# Neural-network predictions for real and hypothetical materials (not simulated directly)

indium sulfide InS (space group #194), neutral vacancy on the indium sublattice, under indium-rich conditions by ML-DFT-LDA → energy of formation 3.22 eV
intermetallic Nd4PmTi3Sn8 (space group #166), neutral vacancy on the titanium sublattice, under titanium-rich conditions by ML-r2SCAN+rVV10 → energy of formation 1.42 eV
ScFeO3 (space group I4/mcm), neutral O vacancy, O-rich by ML-r2SCAN meta-GGA → energy of formation 3.76 eV
MnBaSi3O9 (space group #40), neutral vacancy on the oxygen sublattice, under oxygen-rich conditions by ML-r2SCAN meta-GGA → energy of formation 2.94 eV
Hf2ZrIn3Ag9O15 (space group P4/m), neutral O vacancy, O-rich by ML-r2SCAN meta-GGA → energy of formation 2.97 eV
Zn6Si2Ag4Te3S9 (space group #15), neutral vacancy on the sulfur sublattice, under sulfur-rich conditions by ML-r2SCAN meta-GGA → energy of formation 2.42 eV
yttrium silver oxide YAgO3 (space group #57), neutral vacancy on the oxygen sublattice, under oxygen-rich conditions by ML-r2SCAN meta-GGA → energy of formation 1.57 eV
La4S3O9 (space group Cm), neutral O vacancy, O-rich by ML-r2SCAN meta-GGA → energy of formation 3.58 eV
Ag3SbS4 (space group #31), neutral vacancy on the sulfur sublattice, under sulfur-rich conditions by ML-r2SCAN meta-GGA → energy of formation 0.66 eV
lithium gallium carbide Li7Ga3C18 (space group #156), neutral vacancy on the lithium sublattice, under lithium-rich conditions by ML-r2SCAN+rVV10 → energy of formation 1.27 eV
vanadium nickel silicide VNiSi (space group #62), neutral vacancy on the nickel sublattice, under nickel-rich conditions by ML-r2SCAN meta-GGA → energy of formation 2.15 eV
Ga4CO8 (space group #12), neutral vacancy on the gallium sublattice, under gallium-rich conditions by ML-r2SCAN meta-GGA → energy of formation 8.50 eV
strontium copper antimonide SrCuSb (space group #134), neutral vacancy on the antimony sublattice, under antimony-rich conditions by ML-r2SCAN+rVV10 → energy of formation 3.69 eV
intermetallic BaPt5 (space group #191), neutral vacancy on the platinum sublattice, under platinum-rich conditions by ML-r2SCAN meta-GGA → energy of formation 0.99 eV
terbium platinum telluride TbPt2Te (space group #194), neutral vacancy on the platinum sublattice, under platinum-rich conditions by ML-r2SCAN meta-GGA → energy of formation 0.36 eV
Cr4Al (space group R-3m), neutral Cr vacancy, Cr-rich by ML-r2SCAN meta-GGA → energy of formation 1.92 eV
Y2As2Te3Se3 (space group #160), neutral vacancy on the arsenic sublattice, under arsenic-rich conditions by ML-r2SCAN+rVV10 → energy of formation 1.11 eV
barium magnesium tungsten oxide Ba2MgWO6 (space group #225), neutral vacancy on the oxygen sublattice, under oxygen-rich conditions by ML-r2SCAN+U → energy of formation 6.32 eV
Hf2Zr2C3 (space group C2/m), neutral C vacancy, C-rich by ML-r2SCAN meta-GGA → energy of formation 2.69 eV
ScYCa2Ba2N4 (space group #156), neutral vacancy on the nitrogen sublattice, under nitrogen-rich conditions by ML-r2SCAN meta-GGA → energy of formation 3.25 eV
gadolinium aluminum germanide GdAl2Ge2 (space group #164), neutral vacancy on the germanium sublattice, under germanium-rich conditions by ML-r2SCAN meta-GGA → energy of formation 1.74 eV
In5Si2 (space group P4/mmm), neutral Si vacancy, Si-rich by ML-r2SCAN meta-GGA → energy of formation -0.10 eV
titanium manganese sulfide TiMn3S6 (space group #182), neutral vacancy on the manganese sublattice, under manganese-rich conditions by ML-r2SCAN meta-GGA → energy of formation 2.66 eV
intermetallic CrNi3Rh2 (space group #12), neutral vacancy on the rhodium sublattice, under rhodium-rich conditions by ML-r2SCAN meta-GGA → energy of formation 1.83 eV
Pt4NiCo5Al2Ca4 (space group #166), neutral vacancy on the aluminum sublattice, under aluminum-rich conditions by ML-r2SCAN meta-GGA → energy of formation 2.57 eV
TcFe14Co (space group Cmmm), neutral Fe vacancy, Fe-rich by ML-r2SCAN meta-GGA → energy of formation 1.87 eV
strontium gallium sulfide Sr5Ga6S14 (space group #14), neutral vacancy on the sulfur sublattice, under sulfur-rich conditions by ML-r2SCAN meta-GGA → energy of formation 2.31 eV
AlNi2Ca3K2O8 (space group #2), neutral vacancy on the oxygen sublattice, under oxygen-rich conditions by ML-r2SCAN+U → energy of formation 1.97 eV
SnPb4TeSe4 (space group #160), neutral vacancy on the selenium sublattice, under selenium-rich conditions by ML-r2SCAN meta-GGA → energy of formation 2.43 eV
Ag2ZnIn2S5 (space group Cm), neutral Ag vacancy, Ag-rich by ML-r2SCAN+rVV10 → energy of formation 0.64 eV
yttrium vanadium oxide YV2O6 (space group #155), neutral vacancy on the oxygen sublattice, under oxygen-rich conditions by ML-r2SCAN meta-GGA → energy of formation 3.97 eV
scandium zinc tin nitride Sc12ZnSnN7 (space group #47), neutral vacancy on the nitrogen sublattice, under nitrogen-rich conditions by ML-r2SCAN meta-GGA → energy of formation 4.63 eV